Task: estimate the ML-r²SCAN result for CaMnSe2 (space group R-3m) (evaluated at temperature T = 300 K).
Answer: κ_lat without phonon-isotope scattering 2.70 W/m·K